{"formula": "C12H13NO8", "sg": "P-1", "xc": "ML-hybrid DFT (HSE06)", "estimated band gap [eV]": 3.85}
{"formula": "Mn3PtTe8", "sg": "R-3m, No. 166", "xc": "ML-DFT (r2SCAN)", "plasma frequency [eV]": 2.84}